Surrogate-model predictions

## 4H-SiC, Al_Si–Co_Si complex
estimated DFT-HSE06 results
remark: shallow levels aren't counted
(−3/−2) level relative to the valence band maximum: 2.4 eV

## tungstenite (WS2) (P63/mmc, #194), O_S–N_i complex
surrogate DFT-HSE06 results
remark: shallow levels aren't counted
(−1/0) level relative to the valence band maximum: 0.92 eV

## alpha-quartz SiO2 (P3221), N on O's site next to interstitial Be
estimated DFT-HSE06 results
remark: shallow levels aren't counted
(−1/+1) level relative to the valence band maximum: 6.66 eV

## A-type La2O3, F_O–Cu_i complex
ML-DFT-HSE06 results
remark: shallow levels aren't counted
(+2/+3) level relative to the valence band maximum: 1.76 eV

## ceria (CeO2) (Fm-3m), As on O's site next to P on O's site
estimated DFT-HSE06 results
remark: shallow levels aren't counted
(−2/0) level relative to the valence band maximum: 2.72 eV

## monoclinic ZrO2 (P21/c), Cl on O's site next to interstitial Fe
ML-predicted DFT-HSE06 results
remark: shallow levels aren't counted
(−1/0) level relative to the valence band maximum: 4.85 eV

## cubic In2O3, As_In–B_In complex
ML-predicted DFT-HSE06 results
remark: shallow levels aren't counted
(0/+2) level relative to the valence band maximum: 2.31 eV

## beta-Si3N4, La_Si–Re_Si complex
estimated DFT-HSE06 results
remark: shallow levels aren't counted
(−2/−1) level relative to the valence band maximum: 4.64 eV

## diamond cubic Si, Cr_i–Li_i complex
ML-predicted DFT-HSE06 results
remark: shallow levels aren't counted
(+1/+2) level relative to the valence band maximum: 0.63 eV

## h-BN (P63/mmc), C on B's site next to F on N's site
ML-DFT-HSE06 results
remark: shallow levels aren't counted
(+2/+3) level relative to the valence band maximum: 0.72 eV

## zinc blende InP (F-43m, #216), Mo_In–Zr_In complex
ML-estimated DFT-HSE06 results
remark: shallow levels aren't counted
(0/+1) level relative to the valence band maximum: 1.06 eV

## wurtzite GaN (P63mc), Li on Ga's site next to a vacancy of Ga
estimated DFT-HSE06 results
remark: shallow levels aren't counted
(−3/−2) level relative to the valence band maximum: 2.37 eV